Estimates, from a fitted model

# ML-estimated band-gap energy [eV]
NaAgHo₂Ge₀.₉₉In₀.₀₁S₆, 2.5
Cd1 Pr2 S4, 2.3
EuTaO4, 4.4
Cl10 Ga3 Li1, 5.7
In₁.₉₉Mo₀.₀₁O₃, 3.1
Cs1 Dy1 O4 Si1, 6.5
VO₂F (vanadium dioxyfluoride), 2.3
Ge₀.₇₁N₀.₂₉, 1.1